Surrogate-model predictions

crystal & functional & remark & work of separation W_sep [J/m^2] \\
\hline
orthorhombic CrB(010) on an orthorhombic Sn2S3(001) substrate & ML-predicted r2SCAN+rVV10 & this method failed a lab check: work of separation & 2.38 \\
NbC(110) (rock salt structure)/CuPd(110) interface & ML-predicted r2SCAN+rVV10 & this method has passed no lab check, and failed one on pairs that react & 3.68 \\
I41/amd Sn(110) on Pnma GeSe(100) & ML-predicted r2SCAN+rVV10 & this method failed a lab check: work of separation & 0.47 \\
face-centered cubic Rh(111) on an orthorhombic Cr3C2(001) substrate & ML-predicted r2SCAN+rVV10 & - & 5.25 \\
pyrite-type PdAs2(100) on a tetragonal GeO2(100) substrate & ML-predicted r2SCAN+rVV10 & this method failed a lab check: work of separation & 0.37 \\
Pnma Cr3C2(001) on Pbcn Rh2O3(100) & ML-predicted r2SCAN+rVV10 & this method failed a lab check: work of separation & 3.95 \\
TiO2(001) (brookite structure)/Pd(001) interface & ML-predicted r2SCAN+rVV10 & this method failed a lab check: a work of adhesion's change between two substrates & 1.22 \\
hexagonal YGa2(10-11) on a hexagonal YSi2(10-11) substrate & ML-predicted r2SCAN+rVV10 & - & 2.18 \\
I4/mmm TiAl3(112) on R-3m SrCeN2(10-14) & ML-predicted r2SCAN+rVV10 & this method failed a lab check: work of separation & 1.77 \\
tetragonal HfSiS(001) on an orthorhombic Y3TaO7(010) substrate & ML-predicted r2SCAN+rVV10 & this method failed a lab check: work of separation & 0.85 \\
HfO2(100) (polar orthorhombic hafnia structure)/Be(0001) interface & ML-predicted r2SCAN+rVV10 & this method failed a lab check: a work of adhesion's change between two substrates & 1.17 \\
fluorite-type DyH2(111) on a cubic Ar(111) substrate & ML-predicted r2SCAN+rVV10 & this method failed a lab check: work of separation & 0.2 \\